La₂₈CrSi₁₁Sb₇P₄ [R3̄m, #166] by ML-r²SCAN -> bulk modulus 56 GPa